At the ML-DFT (r2SCAN) level, Au2Nd2Ge3 (space group Cmcm) shows an absorption of a small sphere in water (400 to 700 nm) of 12 μm²/μm³.
According to ML-r2SCAN+rVV10, KGa7Cu4B7Au4 (space group I4mm, No. 107) has an absorption of a small sphere in water (400 to 700 nm) of 14 μm²/μm³.
According to ML-DFT (r2SCAN), Al2AuTa2 (space group P4/mbm, No. 127) has an absorption of a small sphere in water (400 to 700 nm) of 12 μm²/μm³.
According to ML-DFT (r2SCAN), Sc3TaZn2SiIrRu (space group P-6m2, No. 187) has an absorption of a small sphere in water (400 to 700 nm) of 14 μm²/μm³.
According to ML-DFT (r2SCAN), Ni15Co12Al5Zr2Tb (space group P4/mbm, No. 127) has an absorption of a small sphere in water (400 to 700 nm) of 14 μm²/μm³.
According to ML-DFT (r2SCAN), Cs3MgFeIr7Pt (space group I4/m) has an absorption of a small sphere in water (400 to 700 nm) of 13 μm²/μm³.
According to ML-DFT (r2SCAN), Sr2CuZn (space group P21/m) has an absorption of a small sphere in water (400 to 700 nm) of 42 μm²/μm³.
At the ML-DFT (r2SCAN) level, Y2PtCu3Ga4 (space group P-4m2) shows an absorption of a small sphere in water (400 to 700 nm) of 26 μm²/μm³.
At the ML-DFT (r2SCAN) level, Ga2MgLa4 (space group Pmn2_1, No. 31) shows an absorption of a small sphere in water (400 to 700 nm) of 17 μm²/μm³.
At the ML-DFT (r2SCAN) level, AlAg3Sn4 (space group P4/mmm, No. 123) shows an absorption of a small sphere in water (400 to 700 nm) of 9 μm²/μm³.
At the ML-DFT (r2SCAN) level, RhRu15Ti15Hf2 (space group P6/mmm, No. 191) shows an absorption of a small sphere in water (400 to 700 nm) of 7.1 μm²/μm³.
At the ML-DFT (r2SCAN) level, Nb14TiHf (space group Cmmm, No. 65) shows an absorption of a small sphere in water (400 to 700 nm) of 15 μm²/μm³.
According to ML-DFT (r2SCAN), Pt2Pd6Mo (space group C2/m, No. 12) has an absorption of a small sphere in water (400 to 700 nm) of 8.9 μm²/μm³.
At the ML-DFT (r2SCAN) level, Co3MgGe2 (space group P6/mmm, No. 191) shows an absorption of a small sphere in water (400 to 700 nm) of 18 μm²/μm³.
At the ML-DFT (r2SCAN) level, Hf6Ge2B (space group P3m1, No. 156) shows an absorption of a small sphere in water (400 to 700 nm) of 15 μm²/μm³.
At the ML-DFT (r2SCAN) level, Sc4C2TeS (space group P-6m2, No. 187) shows an absorption of a small sphere in water (400 to 700 nm) of 14 μm²/μm³.
At the ML-DFT (r2SCAN) level, IrMn2W (space group Fm-3m, No. 225) shows an absorption of a small sphere in water (400 to 700 nm) of 8.1 μm²/μm³.
According to ML-DFT (r2SCAN), Rh3Zn8 (space group C2/m) has an absorption of a small sphere in water (400 to 700 nm) of 18 μm²/μm³.
At the ML-DFT (r2SCAN) level, Rh4Ag9Mg3LaCa3 (space group R-3m, No. 166) shows an absorption of a small sphere in water (400 to 700 nm) of 23 μm²/μm³.
At the ML-DFT (r2SCAN) level, Fe5GaV3Sc18 (space group P4mm, No. 99) shows an absorption of a small sphere in water (400 to 700 nm) of 15 μm²/μm³.
At the ML-r2SCAN+rVV10 level, AgMnYb2P2Se9 (space group C2, No. 5) shows an absorption of a small sphere in water (400 to 700 nm) of 3.9 μm²/μm³.
According to ML-DFT (r2SCAN), In11Mg3 (space group Immm, No. 71) has an absorption of a small sphere in water (400 to 700 nm) of 4.8 μm²/μm³.
At the ML-DFT (r2SCAN) level, Zn2ZrTe (space group P4/mmm) shows an absorption of a small sphere in water (400 to 700 nm) of 13 μm²/μm³.
At the ML-r2SCAN+rVV10 level, AgGaZnSrTe4 (space group P3m1, No. 156) shows an absorption of a small sphere in water (400 to 700 nm) of 5.5 μm²/μm³.